Estimates for ideal, clean interfaces

{"formula": "TaP(001) on Pt2Ge3(001)", "xc": "ML-predicted r2SCAN+rVV10", "work of separation [J m⁻²]": 3.9}
{"formula": "Pm-3m HoMg(100) on P63mc Ru7B3(10-10)", "xc": "ML-predicted r2SCAN+rVV10", "work of separation [J m⁻²]": 4.35}
{"formula": "Fm-3m Ca(110) on Pnma NdBO3(011)", "xc": "ML-predicted r2SCAN+rVV10", "remark": "this method failed a lab check: work of separation", "work of separation [J m⁻²]": 1.43}
{"formula": "Pm-3m ScPt3(100) on Fm-3m ZrC(100)", "xc": "ML-predicted r2SCAN+rVV10", "work of separation [J m⁻²]": 3}
{"formula": "AgMg(110) on N-ended TaN(11−21) (ε-TaN structure)", "xc": "ML-predicted r2SCAN+rVV10", "remark": "this method has passed no lab check, and failed one on pairs that react", "work of separation [J m⁻²]": 2.01}
{"formula": "ZrNi3(0001) on NbBO4(110)", "xc": "ML-predicted r2SCAN+rVV10", "remark": "this method failed a lab check: work of separation", "work of separation [J m⁻²]": 2.33}
{"formula": "SrPd2(100) on Ga2AsP(001) [zincblende (100)]", "xc": "ML-predicted r2SCAN+rVV10", "remark": "this method failed a lab check: work of separation", "work of separation [J m⁻²]": 2.58}
{"formula": "Ta2Ni(110) on B(10-11)", "xc": "ML-predicted r2SCAN+rVV10", "remark": "this method failed a lab check: work of separation", "work of separation [J m⁻²]": 6.16}
{"formula": "HfO2(010) [Pbca] on B(01-12)", "xc": "ML-predicted r2SCAN+rVV10", "work of separation [J m⁻²]": 3.64}
{"formula": "VNi3(101) on SrTiO3(100)", "xc": "ML-predicted r2SCAN+rVV10", "remark": "this method failed a lab check: work of separation", "work of separation [J m⁻²]": 3.11}
{"formula": "ThRh3(110) on Ti2GaN(0001)", "xc": "ML-predicted r2SCAN+rVV10", "work of separation [J m⁻²]": 5.27}
{"formula": "P63/mcm Hf5Si3(0001) on Cmcm AgCuS(001)", "xc": "ML-predicted r2SCAN+rVV10", "remark": "this method failed a lab check: work of separation", "work of separation [J m⁻²]": 3.5}